Neural-network predictions for materials that may not exist (not calculations).

According to ML-r2SCAN with HSE06 band edges, a sulfur monovacancy in MgZn2Fe3S2O4 [P222] (in the growth environment that most promotes this defect) (remark: further charges may be stable) has a formation energy ΔEf with the Fermi level at the center of the bandgap of 1.90 eV.
According to an ML model of the study of a defect (r2SCAN, against HSE06's band edges), a hydrogen interstitial in DyZnAsO [P4/nmm] (remark: further charges may be stable) has a defect formation energy (DFE) with EF at the center of the band gap, under defect-favoring growth conditions of 1.74 eV.
According to ML-r2SCAN with HSE06 band edges, Mg on Zn's site in ZnO [P63mc] (in the growth that favours it most) (remark: further charges may be stable) has a formation energy ΔEf with the Fermi level at the center of the bandgap of 0.16 eV.
According to an ML model of the study of a defect (r2SCAN, against HSE06's band edges, with one trapped carrier's self-interaction removed), oxygen replacing carbon in disodium cyanamide [R-3m] (remark: further charges may be stable) has a defect formation energy (DFE) with EF at the center of the band gap, under defect-favoring growth conditions of 3.05 eV.
At the ML-r2SCAN with HSE06 band edges level, Zr on La's site in SrLa2MgO5 [I4/mcm] (in the growth that favours it most) (remark: further charges may be stable) shows a formation energy ΔEf with the Fermi level at the center of the bandgap of 0.33 eV.
At the ML-r2SCAN with HSE06 band edges level, a hydrogen interstitial in LuY3O6 (lutetium yttrium oxide) [C2] (in the growth environment that most promotes this defect) (remark: further charges may be stable) shows a formation energy ΔEf with the Fermi level at the center of the bandgap of 0.98 eV.
At the ML-r2SCAN with HSE06 band edges level, O vacancy in Tb4Cr3Mo3O24 [P1] (in the growth that favours it most) (remark: further charges may be stable) shows a formation energy ΔEf with the Fermi level at the center of the bandgap of 0.49 eV.
According to an ML model of the study of a defect (r2SCAN, against HSE06's band edges), a hydrogen interstitial in Sn3GeO5 [P21] (remark: further charges may be stable) has a defect formation energy (DFE) with EF at the center of the band gap, under defect-favoring growth conditions of 1.18 eV.